amorphous Ge80Ta17Al3 oxide
functional: an ML model of a learned potential
density: 3.9 g/cm³

SiMgSrON glass (30.3 at.% Si, 5.2 at.% Mg, 4.4 at.% Sr, 40.3 at.% O and 19.9 at.% N)
functional: an ML model of a learned potential
density: 2.9 g/cm³

amorphous Sr69Si24Al7 oxide
functional: an ML model of a learned potential
density: 4.0 g/cm³

S-Sn-Mg glass (19 at.% Sn and 8 at.% Mg, balance S)
functional: an ML model of a learned potential
density: 3.0 g/cm³

As-Ge-Sb glass (19 at.% Ge and 16 at.% Sb, balance As)
functional: an ML model of a learned potential
density: 5.0 g/cm³

Te-Si-Ge-Ga glass (24 at.% Si, 16 at.% Ge and 5 at.% Ga, balance Te)
functional: an ML model of a learned potential
density: 4.6 g/cm³

amorphous As84Al16 oxynitride with 22% N
functional: an ML model of a learned potential
density: 3.8 g/cm³

GaON glass (43.3 at.% Ga, 40.3 at.% O and 16.4 at.% N)
functional: an ML model of a learned potential
density: 4.4 g/cm³

amorphous Ge22Se61S17
functional: an ML model of a learned potential
density: 3.6 g/cm³

amorphous Ga49Te51
functional: an ML model of a learned potential
density: 5.0 g/cm³

amorphous La53Si47 oxide
functional: an ML model of a learned potential
density: 4.7 g/cm³

silicon aluminum oxide glass (Al/(Si+Al) = 0.26)
functional: an ML model of a learned potential
density: 2.3 g/cm³